Machine-learning estimates, not calculations

| Crystal | Symmetry | System | Functional | Result |
|---|---|---|---|---|
| sapphire (aluminium oxide) | - | carbon–copper complex (C(O)–Cu(i)) | ML-estimated HSE06 | binding energy (positive if they attract) (C_O(0) + Cu_i(+1) → C_O–Cu_i(+1)) 1.6 eV |
| diamond cubic elemental silicon | Fd-3m | fluorine–silicon complex (F(Si)–Si(i)) | surrogate HSE06 | binding energy (positive if they attract) (F_Si(-1) + Si_i(0) → F_Si–Si_i(-1)) 4.32 eV |
| diamond (carbon) | - | nitrogen–platinum complex (NC–PtC) | ML-predicted HSE06 | binding energy (positive if they attract) (between neutral defects) 3.79 eV |
| carborundum | F-43m | Cl(i) migration, 3C, +3 charge state | ML-estimated r²SCAN | migration barrier 2.4 eV |